Estimates for ideal, clean interfaces

estimated r2SCAN+rVV10 predicts that P2/c YTaO4(010) on P-3m1 La2O3(0001) has a work of interfacial separation of 1.36 J/m^2.
estimated r2SCAN+rVV10 predicts that rock-salt InTe (100)/fcc Pd (111) has a work of interfacial separation of 2.25 J/m^2.
estimated r2SCAN+rVV10 gives orthorhombic Zn2SnO4 (100) [spinel (110)]/cubic CdSe (110) a work of interfacial separation of 1 J/m^2.
estimated r2SCAN+rVV10 gives bcc Na (110)/tetragonal YSi2 (103) a work of interfacial separation of 0.99 J/m^2.
estimated r2SCAN+rVV10 gives cubic LaPd3 (111)/TaN (11-20) [P-6m2] a work of interfacial separation of 3.49 J/m^2.
estimated r2SCAN+rVV10 predicts that cubic Ti2C (100)/cubic CaTe (100) (remark: this method failed a lab check: work of separation) has a work of interfacial separation of 0.99 J/m^2.
estimated r2SCAN+rVV10 gives tetragonal MoO2 (100)/cubic RhSi (100) a work of interfacial separation of 1.38 J/m^2.
estimated r2SCAN+rVV10 gives I-43d Y2C3(100) on I41/amd Sn(110) a work of interfacial separation of 1.8 J/m^2.
estimated r2SCAN+rVV10 predicts that Cmcm V2B3(010) on R-3 CaMgC2O6(21-34) (remark: this method failed a lab check: work of separation) has a work of interfacial separation of 1.24 J/m^2.
estimated r2SCAN+rVV10 gives I4/mmm NbGa3(001) on P-62m TaN(10-10) a work of interfacial separation of 3.23 J/m^2.
estimated r2SCAN+rVV10 predicts that rhombohedral TlErS2 (0001)/cubic HfO2 (111) has a work of interfacial separation of 0.22 J/m^2.
estimated r2SCAN+rVV10 predicts that Pm-3m Ni3Si(110) on P21/c MoO2(100) has a work of interfacial separation of 2.22 J/m^2.
estimated r2SCAN+rVV10 gives cubic YbHg (100)/orthorhombic Pd3B (001) a work of interfacial separation of 3.04 J/m^2.
estimated r2SCAN+rVV10 predicts that D03 LaMg3 (100)/hexagonal VB2 (10-12) has a work of interfacial separation of 2.78 J/m^2.
estimated r2SCAN+rVV10 predicts that cubic Fe4N (100)/C15 YRh2 (111) has a work of interfacial separation of 3.48 J/m^2.
estimated r2SCAN+rVV10 predicts that WC-type ZrTe (11-20)/tetragonal NbAs (101) has a work of interfacial separation of 1.84 J/m^2.
estimated r2SCAN+rVV10 predicts that fcc Cu (110)/bcc Na (100) has a work of interfacial separation of 1.26 J/m^2.
estimated r2SCAN+rVV10 gives Ce(001) on WSi2(001) (molybdenum disilicide structure) (remark: this method has passed no lab check, and failed one on pairs that react) a work of separation (WoS) of 3.47 J/m^2.
estimated r2SCAN+rVV10 gives α-CdP2 (100)/cubic LaN (100) a work of interfacial separation of 1.03 J/m^2.
estimated r2SCAN+rVV10 predicts that trigonal Zr5Te6 (10-11)/tetragonal Sn (100) has a work of interfacial separation of 0.8 J/m^2.
estimated r2SCAN+rVV10 predicts that TiN(001) on TaN-ended TaN(10−11) (tungsten carbide structure) (remark: this method has passed no lab check, and failed one on pairs that react) has a work of separation (WoS) of 2.17 J/m^2.
estimated r2SCAN+rVV10 predicts that monoclinic Ni5Ge3 (100)/chalcopyrite AgAlTe2 (101) (remark: this method failed a lab check: work of separation) has a work of interfacial separation of 1.66 J/m^2.
estimated r2SCAN+rVV10 predicts that D03 Fe3Al (110)/tetragonal Mo5Si3 (110) has a work of interfacial separation of 4.62 J/m^2.
estimated r2SCAN+rVV10 gives trigonal SrMg2N2 (0001)/orthorhombic HfGeTe4 (010) a work of interfacial separation of 0.32 J/m^2.